A fitted model's guesses (not simulated directly):

ML-HSE06 with spin-orbit coupling where it matters gives In3AsSe3 (space group No. 51) an electron effective mass m* of 0.12 m_0.
ML-r²SCAN predicts that Tl2WO4 (space group C2) has an electron effective mass m* of 1.4 m_0.
ML-r²SCAN gives Ta3Y2La3As2O18 (space group No. 129) an electron effective mass m* of 1.0 m_0.
ML-r²SCAN+rVV10 predicts that Tm2PbS4 (space group No. 62) has an electron effective mass m* of 0.9 m_0.
ML-r²SCAN+rVV10 gives ordered Si1.5Ge0.5SeO3 (space group No. 5) an electron effective mass m* of 0.6 m_0.
ML-r²SCAN predicts that TcMg2N3 (space group No. 2) has an electron effective mass m* of 1.7 m_0.
ML-r²SCAN gives SrPF7 (space group No. 2) an electron effective mass m* of 0.6 m_0.
ML-r²SCAN+U gives ZnKPO4 (space group No. 33) an electron effective mass m* of 0.5 m_0.